Machine-learning estimates, not calculations

Compound	Symmetry	Case	Functional	Result
HfZrO4	-	Re on interstitial sites [+2], ordered ferroelectric	ML-r2SCAN	diffusion barrier 2.5 eV
GeO2	-	Ga interstitial with charge +3, rutile	surrogate r2SCAN	energy barrier for diffusion (excluding formation) 0.29 eV
YF3	Pnma	Pd on interstitial sites with charge +3, orthorhombic	ML-predicted r2SCAN	migration barrier 1.99 eV
AlN	-	diffusing Cr interstitials in the +1 charge state, wurtzite	ML-HSE06	rate-limiting migration barrier 2.13 eV
3C-SiC	-	Bi_C with a neighbouring V_C, q = -2	surrogate HSE06	migration barrier 5.25 eV
GaP	F-43m	Re_Ga with a neighbouring V_Ga in charge state -1, zinc-blende	surrogate HSE06	hopping barrier for long-range diffusion 2.5 eV
ordered zinc blende SiGe	-	vanadium interstitial migration, charge state +1	ML-DFT-HSE06	migration barrier 1.14 eV
bixbyite In2O3	-	Ge interstitial in the +2 charge state	surrogate r2SCAN	energy barrier for diffusion (excluding formation) 1.39 eV
GaN	-	Br_int in the +3 charge state, wurtzite	ML-predicted r2SCAN	diffusion barrier 1.44 eV
BeO	P63mc	carbon migration by the interstitial mechanism, wurtzite, charge +4	ML-r2SCAN	migration barrier 2.5 eV
WSe2	P63/mmc	interstitial Sc atoms [+1], bulk 2H	ML-predicted r2SCAN	long-range migration barrier 1.47 eV
BAs	-	Ta in interstitial configuration carrying total charge +1, zinc-blende	ML-estimated r2SCAN	rate-limiting migration barrier 1.96 eV
SnO	P4/nmm	interstitial antimony diffusion, tetragonal, charge -1	ML-estimated r2SCAN	activation energy for migration 0.89 eV
Y2O3	Ia-3	interstitial Cl diffusion, bixbyite, charge -1	ML-r2SCAN	diffusion barrier 1.58 eV
rhombohedral LiTaO3	-	mobile interstitial N, q = +1	surrogate r2SCAN	migration energy 1.09 eV
Al2O3	R-3c	arsenic hopping via vacancies, corundum, on O's site, paired with a vacancy of O, charge -1	ML-r2SCAN	energy barrier for diffusion (excluding formation) 4.82 eV
fluorite-type NiSi2	-	S_Si–V_Si complex	ML-estimated r2SCAN	activation energy for migration 1.53 eV
silicon	-	Cr_Si–V_Si complex in charge state +1	ML-r2SCAN	kinetic barrier to long-range diffusion 1.35 eV
BN	-	interstitial Ca atom, q = +2, zinc-blende	ML-r2SCAN	migration barrier 1.93 eV
MgO	Fm-3m	Te migration by the vacancy mechanism, rock-salt, on O's site, paired with a vacancy of O, charge +1	surrogate r2SCAN	rate-limiting migration barrier 4.42 eV
zinc-blende AlAs	-	Co interstitial [0]	estimated r2SCAN	long-range migration barrier 0.42 eV
tetragonal zirconia	-	interstitial vanadium diffusion, charge state +2	ML-predicted DFT-r2SCAN	migration barrier 2.42 eV
HfO2	-	C substituting O and migrating via a O vacancy in the -2 charge state, monoclinic	estimated r2SCAN	migration barrier 3.29 eV
β-Si3N4	-	+2 state of C_i	ML-r2SCAN	migration energy 0.96 eV
SiO2	P3221	interstitial H diffusion, α-quartz, charge +1	estimated HSE06	migration barrier 0.48 eV
YOF	-	Re_int in charge state +1, rhombohedral	ML-r2SCAN	migration barrier 2 eV
MoS2	P63/mmc	interstitial Ta diffusion, bulk 2H, charge +3	ML-predicted r2SCAN	migration barrier 1.49 eV
ZnSe	-	Ta_Zn–V_Zn complex with charge 0, zinc-blende	ML-estimated HSE06	energy barrier for diffusion (excluding formation) 1.74 eV
TiSi2	Fddd	C_Ti + V_Ti complex, C54	surrogate r2SCAN	long-range migration barrier 4.11 eV
Sc2O3	-	diffusing Mn interstitials [+3], bixbyite	ML-predicted HSE06	activation energy for migration 1.36 eV
ZrN	-	vacancy-mediated Pd_Zr (V_Zr partner), rock-salt	surrogate r2SCAN	migration barrier 3.02 eV
zinc-blende GaSb	-	Au on interstitial sites with charge -1	surrogate r2SCAN	migration enthalpy 0.61 eV